rhombohedral Cu$_3$VO$_4$ (copper(I) orthovanadate) in R3c / ML-HSE06 / electronic permittivity: 5.84
tetragonal Ho$_3$Zr$_2$Co$_3$Rh$_8$ in I4/mmm / ML-r²SCAN (remark: 4f levels left out) / predicted band gap: 0.00 eV
Y4MnN5 in P-1, (112) surface, from the bulk band edges / ML-HSE06 / ionization potential: 3.63 eV
Li2ZrGeS4 in Ama2 / ML-r²SCAN / electronic permittivity: 8.6